Approximate values: calculated results with some random noise added.

Note on Si on Hf's site next to Ti on Hf's site in HfSiO4 (I41/amd) (remark: Si_Hf–Ti_Hf(-4) may not be converged): transition level above valence band (-3/-4) with approximate r2SCAN is 5.78 eV.
What does approximate r2SCAN give for the transition level above valence band (+2/0) of a defect pair of S on the O site and S on the O site in monoclinic gallia? about 1.2 eV.
The transition level above valence band (0/-2) that approximate PBE0 assigns to Al on Hf's site next to Al on Zr's site in HfZrO4 (Pc, an ordered alloy) (remark: the host may rearrange around Al_Hf–Al_Zr(0)) is about 1.9 eV.
The short answer is that the approximate r2SCAN transition level above valence band (+2/+1) for a defect pair of an Au substitutional and H at an interstitial site in elemental silicon (remark: at or just beyond a band edge in HSE06) is -0.3 eV.
Note that the approximate r2SCAN transition level above valence band (-2/-3) for Sr on Hf's site next to Ta on Hf's site in monoclinic HfO2 (P21/c) is 4.1 eV.
Evaluating the transition level above valence band (0/-1) for a defect pair of Hf on the Si site and Hf on the Si site in alpha-quartz silicon dioxide with approximate r2SCAN gives 5.91 eV.
The approximate PBE0 number for the transition level above valence band (+4/+3) of a defect pair of Hf on the Si site and a Si-on-N antisite in β-trisilicon tetranitride (remark: Hf_Si–Si_N(+4) may not be converged; Hf_Si–Si_N(+3) may not be converged) is 0.6 eV.
In the approximate HSE06 description of O vacancy in wurtzite BeO (P63mc), the transition level above valence band (+1/0) is about 4.41 eV.
With the approximate HSE06 functional, the transition level above valence band (+1/-1) for a defect pair of Li on the Zn site and an O vacancy in zinc(II) oxide works out to about 2.08 eV.
Based on approximate r2SCAN, the transition level above valence band (0/-3) for a defect pair of Si on the Hf site and a Hf vacancy in monoclinic hafnium dioxide (P2₁/c) (remark: the host may rearrange around Si_Hf–v_Hf(0); Si_Hf–v_Hf can rearrange into a lower defect) is estimated at about 0.42 eV.
Using approximate r2SCAN, we find that the transition level above valence band (-2/-3) for a defect pair of Mg on the Si site and a Si vacancy in 4H-carborundum (remark: Mg_Si–v_Si(-2) can rearrange into a lower defect; Mg_Si–v_Si(-3) can rearrange into a lower defect; Mg_Si–v_Si can rearrange into a lower defect) is about 1.97 eV.
Property: transition level above valence band (+1/0); system: a defect pair of P on the Si site and interstitial C in 4H-carborundum; approximate HSE06 value: about 1.5 eV.
